Estimated by a model fitted to DFT

compound & functional & remark & result \\
\hline
monoclinic Ga$_2$O$_3$(100) with an orthorhombic Hf$_3$AlN(021) overlayer & ML-r2SCAN+rVV10 & this method failed a lab check: work of separation & work per unit area to separate the interface into two free surfaces 2.47 J/m² \\
hexagonal SrPd$_5$(10$\bar{1}$0) with a cubic LaPt$_2$(100) overlayer & ML-r2SCAN+rVV10 & - & work per unit area to separate the interface into two free surfaces 3.55 J/m² \\
SiC(110) (F$\bar{4}$3m) with a cubic ZnSe$_2$(110) overlayer & ML-r2SCAN+rVV10 & - & work per unit area to separate the interface into two free surfaces 1.92 J/m² \\
tetragonal BaMoO$_4$(001) with a tetragonal Cu$_2$ZnSnS$_4$(001) overlayer & ML-r2SCAN+rVV10 & - & work per unit area to separate the interface into two free surfaces 0.82 J/m² \\
Pd(111) coating on Bi$_2$O$_3$(010) (bismite type) & ML-r2SCAN+rVV10 & this method failed a lab check: a work of adhesion's change between two substrates & reversible work per unit area to separate the interface into two free surfaces 1.03 J/m² \\
tetragonal CuAu(001) with an orthorhombic CuTe(001) overlayer & ML-r2SCAN+rVV10 & - & work per unit area to separate the interface into two free surfaces 1.45 J/m² \\
orthorhombic Ir$_3$Si$_4$(100) with a cubic Ag(111) overlayer & ML-r2SCAN+rVV10 & - & work per unit area to separate the interface into two free surfaces 2.19 J/m² \\
cubic SrN$_2$O$_6$(100) with an orthorhombic CaSnO$_3$(010) overlayer & ML-r2SCAN+rVV10 & - & work per unit area to separate the interface into two free surfaces 0.6 J/m² \\
cubic LaMg$_3$(111) with a monoclinic TaSb$_2$(001) overlayer & ML-r2SCAN+rVV10 & - & work per unit area to separate the interface into two free surfaces 2.69 J/m² \\
Fm-3m TiC(100) on Pnnm PtO2(100) & ML-r2SCAN+rVV10 & this method failed a lab check: work of separation & work per unit area to separate the interface into two free surfaces 2.97 J/m² \\
monoclinic NbSb$_2$(20$\bar{1}$) with a TaN(11$\bar{2}$0) (P$\bar{6}$2m) overlayer & ML-r2SCAN+rVV10 & - & work per unit area to separate the interface into two free surfaces 0.87 J/m² \\
orthorhombic Pd$_3$Te$_2$(010) with a tetragonal HfSiS(001) overlayer & ML-r2SCAN+rVV10 & - & work per unit area to separate the interface into two free surfaces 0.85 J/m² \\
Pm-3m VIr3(110) on I4/m Nb5Te4(100) & ML-r2SCAN+rVV10 & - & work per unit area to separate the interface into two free surfaces 1.87 J/m² \\
P4/nmm AgLaOS(001) on I-42m Cu2HgSiTe4(001) & ML-r2SCAN+rVV10 & - & work per unit area to separate the interface into two free surfaces 1.04 J/m² \\
cubic ZnCr$_2$O$_4$(100) with a monoclinic HfTe$_3$(001) overlayer & ML-r2SCAN+rVV10 & this method failed a lab check: work of separation & work per unit area to separate the interface into two free surfaces 0.43 J/m² \\
Fm-3m ScS(100) on Pm-3m TiRu(100) & ML-r2SCAN+rVV10 & - & work per unit area to separate the interface into two free surfaces 2.71 J/m² \\
tetragonal NbTe$_4$(100) with a tetragonal Ta$_4$N$_5$(001) overlayer & ML-r2SCAN+rVV10 & - & work per unit area to separate the interface into two free surfaces 1.25 J/m² \\
cubic AgBr(100) with a cubic SrS(100) overlayer & ML-r2SCAN+rVV10 & - & work per unit area to separate the interface into two free surfaces 0.97 J/m² \\
hexagonal Al$_5$C$_3$N(0001) with a cubic RuTe$_2$(111) overlayer & ML-r2SCAN+rVV10 & - & work per unit area to separate the interface into two free surfaces 0.58 J/m² \\
cubic La$_2$Hf$_2$O$_7$(110) with a cubic Nb$_3$Te(110) overlayer & ML-r2SCAN+rVV10 & this method failed a lab check: work of separation & work per unit area to separate the interface into two free surfaces 1.44 J/m² \\
CuAu(101) on WO3(010) (monoclinic tungsten trioxide structure) & ML-r2SCAN+rVV10 & this method failed a lab check: a work of adhesion's change between two substrates & reversible work per unit area to separate the interface into two free surfaces 0.47 J/m² \\
cubic SrF$_2$(111) with a tetragonal Ba$_2$HfS$_4$(001) overlayer & ML-r2SCAN+rVV10 & - & work per unit area to separate the interface into two free surfaces 0.43 J/m² \\
rhombohedral Ti$_8$C$_5$(01$\bar{1}$2) with a cubic TiC(100) overlayer & ML-r2SCAN+rVV10 & - & work per unit area to separate the interface into two free surfaces 4.47 J/m² \\
cubic Ca$_3$SnO(110) with a hexagonal ZrTe(10$\bar{1}$0) overlayer & ML-r2SCAN+rVV10 & this method failed a lab check: work of separation & work per unit area to separate the interface into two free surfaces 0.83 J/m² \\
tetragonal Ca$_4$Sb$_2$O(001) with a cubic PbTe(100) overlayer & ML-r2SCAN+rVV10 & - & work per unit area to separate the interface into two free surfaces 0.92 J/m² \\
trigonal SrMg$_2$Sb$_2$(10$\bar{1}$1) with a hexagonal HfB$_2$(10$\bar{1}$1) overlayer & ML-r2SCAN+rVV10 & this method failed a lab check: work of separation & work per unit area to separate the interface into two free surfaces 1.55 J/m² \\
tetragonal AlInP$_2$(112) [zincblende (110)] with a hexagonal MgB$_2$(0001) overlayer & ML-r2SCAN+rVV10 & this method failed a lab check: work of separation & work per unit area to separate the interface into two free surfaces 2.12 J/m² \\
Ag(111) coating on TiAl-terminated Ti$_3$AlC(111) (antiperovskite type) & ML-r2SCAN+rVV10 & this method has passed no lab check, and failed one on pairs that react & reversible work per unit area to separate the interface into two free surfaces 2.82 J/m² \\
film of CuGaS2(101) on PrCuS2(001) & ML-r2SCAN+rVV10 & - & work per unit area to separate the interface into two free surfaces 0.73 J/m² \\
Im-3m V(110) on Cmcm CaPtO3(010) & ML-r2SCAN+rVV10 & this method failed a lab check: work of separation & work per unit area to separate the interface into two free surfaces 6.45 J/m² \\
rhombohedral NiCl$_2$(0001) with a hexagonal Nb$_5$N$_6$(0001) overlayer & ML-r2SCAN+rVV10 & this method failed a lab check: work of separation & work per unit area to separate the interface into two free surfaces 0.83 J/m² \\
P63/mmc La(0001) on P21/c Ba3P14(010) & ML-r2SCAN+rVV10 & this method failed a lab check: work of separation & work per unit area to separate the interface into two free surfaces 2.01 J/m² \\